These calculated values have been blurred a little, so none is exact

Compound	Space group	System	Method	Remark	Result
monoclinic HfO2	P21/c	Zr on Hf's site next to interstitial H	approximate HSE06	-	binding energy (positive if they attract) (Fermi level at mid-gap) -0.33 eV
α-aluminium oxide	-	complex formed by an yttrium-for-aluminum substitution and an oxygen vacancy	approximate HSE06	-	binding energy (positive if they attract) (Fermi level at the conduction band's bottom) 2.07 eV
4H-carborundum	-	complex formed by an arsenic-for-silicon substitution and a fluorine interstitial defect	approximate HSE06	-	transition level above valence band (+2/0) 0.51 eV
wurtzite gallium(III) nitride	P6$_{3}$mc, No. 186	complex formed by a cadmium-for-gallium substitution and a cadmium-for-gallium substitution	approximate HSE06	-	binding energy (positive if they attract) (between neutral defects) 0.09 eV
alpha-quartz SiO2	P3221	Ge on Si's site next to interstitial O	approximate HSE06	-	transition level above valence band (-1/-2) 4.24 eV
monoclinic gallia	-	complex formed by a fluorine-for-oxygen substitution and a sulfur-for-oxygen substitution	approximate HSE06	-	binding energy (positive if they attract) (between neutral defects) 0.09 eV
bixbyite In2O3	Ia-3	vacancy of In next to interstitial F	approximate HSE06	v_In–F_i(-2) can rearrange into a lower defect; the host may rearrange around v_In–F_i(-2); v_In–F_i can rearrange into a lower defect; F_i can rearrange into a lower defect	binding energy (positive if they attract) (Fermi level at the conduction band's bottom) -0.94 eV